Estimates for ideal, clean interfaces

* Pt(111) [Fm-3m]/CaCl2(100) [Pnnm]: estimated r²SCAN+rVV10 (remark: this method failed a lab check: work of separation) interface separation energy 0.66 J/m²
* Hf(0001) in contact with NbB(111): estimated r²SCAN+rVV10 (remark: this method has passed no lab check, and failed one on pairs that react) work of interfacial separation per unit area 4.71 J/m²
* BaAg5(11-21) [P6/mmm]/KF(100) [Fm-3m]: estimated r²SCAN+rVV10 (remark: this method failed a lab check: work of separation) interface separation energy 0.42 J/m²
* NbGa3(112) [I4/mmm]/BaF2(111) [Fm-3m]: estimated r²SCAN+rVV10 (remark: this method failed a lab check: work of separation) interface separation energy 0.67 J/m²